# Output of a DFT surrogate for known or invented materials (not calculations)

According to ML-PBEsol+U, Fe4Ag11F24 (space group Fd-3m) (remark: without LO-TO splitting) has a highest Γ-point phonon frequency of 536 cm-1. According to ML-r²SCAN+U, RaSO4 (space group Pna21) (remark: without LO-TO splitting) has a highest Γ-point phonon frequency of 1178 cm-1. According to ML-r²SCAN+U, Co2Mo3Ni2O18Se2 (space group No. 14) (remark: without LO-TO splitting) has a highest Γ-point phonon frequency of 967 cm-1. At the ML-r²SCAN+U+rVV10 level, Gd2Mo4O15 (space group No. 14) (remark: without LO-TO splitting) shows a highest Γ-point phonon frequency of 990 cm-1. According to ML-DFT (r2SCAN), PtSi2O6 (space group P-1) (remark: without LO-TO splitting) has a highest Γ-point phonon frequency of 1092 cm-1. According to ML-hybrid DFT (HSE06), Mg4O10Ti3 (space group No. 139) (remark: without LO-TO splitting) has a highest Γ-point phonon frequency of 806 cm-1. According to ML-DFT (r2SCAN), BiFe8P7 (space group No. 216) (remark: without LO-TO splitting) has a highest Γ-point phonon frequency of 417 cm-1. According to ML-DFT (r2SCAN), Ag6Ba2Cd3Se16Si3Zn2 (space group No. 14) (remark: without LO-TO splitting) has a highest Γ-point phonon frequency of 433 cm-1. At the ML-r²SCAN+rVV10 level, MnSbBr5 (space group P1) (remark: without LO-TO splitting) shows a highest Γ-point phonon frequency of 233 cm-1. At the ML-r²SCANh level, Th2N2Se (space group I4/mmm) (remark: without LO-TO splitting) shows a highest Γ-point phonon frequency of 551 cm-1. According to ML-r²SCAN+rVV10, NiRh4W3 (space group No. 139) (remark: without LO-TO splitting) has a highest Γ-point phonon frequency of 246 cm-1. At the ML-r²SCANh level, Na2Ta4O11 (space group C2/c) (remark: without LO-TO splitting) shows a highest Γ-point phonon frequency of 954 cm-1. At the ML-DFT (r2SCAN) level, Al5C3P (space group No. 186) (remark: without LO-TO splitting) shows a highest Γ-point phonon frequency of 793 cm-1. At the ML-DFT (r2SCAN) level, Cu7Mn4Rh20Zn (space group No. 143) (remark: without LO-TO splitting) shows a highest Γ-point phonon frequency of 269 cm-1. According to ML-r²SCAN+rVV10, Ag2GeRaS4 (space group No. 121) (remark: without LO-TO splitting) has a highest Γ-point phonon frequency of 385 cm-1. At the ML-DFT (r2SCAN) level, LaNaP4S12Sn2 (space group No. 2) (remark: without LO-TO splitting) shows a highest Γ-point phonon frequency of 595 cm-1.